These calculated values have been blurred a little, so none is exact.

Question: For a boron substitutional on silicon neighboring a nitrogen substitutional on oxygen (B_Si–N_O) in hafnium(IV) silicate (HfSiO₄) (#141), what is the lowest energy found relative to the nearest pair (charge -2, 3.53 Å apart) in approximate r2SCAN meta-GGA? Answer: -0.5 eV.
Based on approximate r2SCAN meta-GGA, the top of the highest hop in which the guest moves for hafnium-vacancy-assisted migration of hafnium-site magnesium in monoclinic hafnium(IV) oxide (6- charge state) (remark: The guest and the vacancy have formal charges of one sign, so they may repel, and be kept together only by the definition) is estimated at 2.1 eV.
We report the approximate r2SCAN meta-GGA unrelaxed work of separation for a Pt₃Co/amorphous SiO₂ stack (remark: a learned potential made the glass) as 0.13 J/m².
Using approximate r²SCAN (VASP, unrelaxed, k points: 4), we find that the shift of the electron barrier for substitutional Se on Si site 1 (1 Ge and 3 Si neighbors) in layer 5 of the a-Ti₀.₃₃(Si,Ge)0.67/Si₀.₅Ge₀.₅ interface (sample 4) is about -0.50 eV.
The short answer is that the approximate HSE06 hybrid DFT conduction band offset (Si0.5Ge0.5 less Ge) for the Si₀.₅Ge₀.₅/Ge(001) heterointerface (remark: the alloy is an ordered stand-in) is about -0.2 eV.
The entry for niobium-vacancy-assisted migration of niobium-site gallium in bcc columbium records the approximate r2SCAN meta-GGA vacancy formation energy as 2.5 eV.
In the approximate HSE06 hybrid DFT description of a strontium substitutional on hafnium neighboring a titanium substitutional on hafnium (Sr_Hf–Ti_Hf) in hafnium zirconate (HfZrO₄) (#7, an ordered alloy) (remark: the host may rearrange around Sr_Hf–Ti_Hf(+1); a lower state of Sr_Hf–Ti_Hf(+1) may be missing; the host may rearrange around Sr_Hf–Ti_Hf(0)), the transition level below conduction band (+1/0) is 5.2 eV.
The predicted hole barrier from the first layer into the second for GaSb/In0.0625Al0.9375As0.75Sb0.25 on InAs0.625P0.375(001), using approximate HSE06 + SOC, is 0.9 eV.
